ML-DFT-r2SCAN gives orthorhombic Mn₃Ga₂Al (Cmmm) a bulk modulus K of 99 GPa.
ML-r2SCAN+rVV10 gives a CoSi₂(111)/perovskite CaSnO₃(001) stack (remark: this method failed a lab check) an interfacial work of separation of 2.32 J/m2.
ML-DFT-r2SCAN gives the tetragonal PtMn₂(310) surface (I4/mcm) a work function of 4.20 eV.
ML-r2SCAN+rVV10 predicts that triclinic C₂₆H₂₆S₂ (P-1) has a bulk modulus K of 11.2 GPa.
ML-r2SCAN+rVV10 with HSE06 band edges gives Bi₂OS₂(001) with a ThNi₂(10-10) overlayer (remark: this method failed a lab check) an n-type Schottky barrier height of -0.26 eV.
ML-DFT-HSE06 gives triclinic CsGdNiO₃ (P-1) an electronic part of the relative permittivity (ε_el) of 3.53.
ML-r2SCAN+rVV10 with HSE06 band edges gives NaCl(110) grown on Ba₃W₂O₉(11-23) a valence band lineup (NaCl measured from Ba₃W₂O₉) of -0.37 eV.
ML-DFT-r2SCAN gives C12H13NO6 (P-1) (remark: without LO-TO splitting) a highest-frequency Γ mode without LO–TO splitting of 3343 cm^-1.
ML-DFT-r2SCAN predicts that the rhombohedral Nb₇Sc₆(11-26) surface (R-3m) has a work function of 3.43 eV.
ML-r2SCAN+rVV10 with HSE06 band edges gives Ti(0001) on Zr-ended CaZrO3(010) (orthorhombic perovskite structure) an n-type Schottky barrier height of 1.28 eV.
ML-r2SCAN+rVV10 gives Pt2TeSe4 (I4/m) a plasma energy of 3.03 eV.
an ML model of the study of a defect (r2SCAN, against HSE06's band edges) predicts that a V_F center in orthorhombic BaTeF (Cmce) (remark: further charges may be stable) has a defect formation energy for a midgap Fermi level, minimized over the allowed atomic chemical potentials of 0.88 eV.